Within an ML model of a dielectric-dependent hybrid + SOC, the Ca0.5Pb0.5HfO3/BaZr0.75Hf0.25O3 heterojunction on NdScO3(001) (remark: this method failed a lab check) is found to have a valence band offset ΔE_v (positive if lower in BaZr0.75Hf0.25O3) of 1.47 eV.